crystal	space group	method	average linear CTE at 300 K (r2SCAN) [ppm/K]
MnRu4	R-3m	ML-r2SCAN, quasi-harmonic to first order	8.2